Surrogate-model predictions for real and hypothetical materials (not first-principles results)

We ran ML-r2SCAN on monoclinic Ti4Cd2O (space group C2/m, no. 12) and found that its free-carrier plasma frequency is 2.5 eV.
When monoclinic Hf3Pd2Al4 (space group C2/m, no. 12) is calculated with ML-r2SCAN, the free-carrier plasma frequency is 3.3 eV.
We ran ML-r2SCAN on orthorhombic Ag6InBi (space group Pmm2, no. 25) and found that its free-carrier plasma frequency is 5.5 eV.
When HfCoAgZn (space group F-43m) is calculated with ML-r2SCAN, the free-carrier plasma frequency is 3.4 eV.
We ran ML-r²SCAN+rVV10 on GaZr4N3 (space group I-42m) and found that its free-carrier plasma frequency is 3.0 eV.
We ran ML-r2SCAN on tetragonal FeRhPd (space group I4mm, no. 107) and found that its free-carrier plasma frequency is 5.7 eV.
We ran ML-r2SCAN on rhombohedral YSi2AgAu4 (space group R-3m, no. 166) and found that its free-carrier plasma frequency is 5.0 eV.
When orthorhombic LuNiGa4 (space group Cmcm, no. 63) is calculated with ML-r2SCAN, the free-carrier plasma frequency is 4.8 eV.
When MgRh2Ga3 (space group Cmmm) is calculated with ML-r2SCAN, the free-carrier plasma frequency is 5.5 eV.
We ran ML-r2SCAN on hexagonal Ba2PtZn3V4 (space group P63mc, no. 186) and found that its free-carrier plasma frequency is 1.6 eV.
When hexagonal Ac3BiN (space group P63/mmc, no. 194) is calculated with ML-r²SCAN+rVV10, the free-carrier plasma frequency is 2.9 eV.
We ran ML-r2SCAN on monoclinic SrScN4 (space group C2, no. 5) and found that its free-carrier plasma frequency is 3.3 eV.
When monoclinic Rh4Ge3Sb (space group Pm, no. 6) is calculated with ML-r2SCAN, the free-carrier plasma frequency is 3.7 eV.
When Ba6Pd3Au (space group P21/m) is calculated with ML-r2SCAN, the free-carrier plasma frequency is 1.7 eV.
We ran ML-r2SCAN on orthorhombic SrCu2Ti (space group Pmma, no. 51) and found that its free-carrier plasma frequency is 2.9 eV.
We ran ML-r2SCAN on tetragonal LaPt2CuGa (space group I-4m2, no. 119) and found that its free-carrier plasma frequency is 5.0 eV.
When V6Zn41Pd6Au (space group Pmmm) is calculated with ML-r2SCAN, the free-carrier plasma frequency is 2.6 eV.
When rhombohedral LaYMnSi2 (space group R3m, no. 160) is calculated with ML-r2SCAN, the free-carrier plasma frequency is 1.4 eV.
When monoclinic Y2RuZn6 (space group C2/m, no. 12) is calculated with ML-r2SCAN, the free-carrier plasma frequency is 3.3 eV.
When monoclinic NbV8Mo4 (space group C2/m, no. 12) is calculated with ML-r²SCAN+rVV10, the free-carrier plasma frequency is 4.8 eV.
When cubic Ti4Mo5 (space group I4132, no. 214) is calculated with ML-r2SCAN, the free-carrier plasma frequency is 3.9 eV.
When orthorhombic Y11In9Ga4 (space group Cmmm, no. 65) is calculated with ML-r2SCAN, the free-carrier plasma frequency is 2.4 eV.
We ran ML-r2SCAN on orthorhombic La2InNiGe4 (space group Amm2, no. 38) and found that its free-carrier plasma frequency is 3.5 eV.
We ran ML-r2SCAN on monoclinic Y4MgS3 (space group P2/c, no. 13) and found that its free-carrier plasma frequency is 2.4 eV.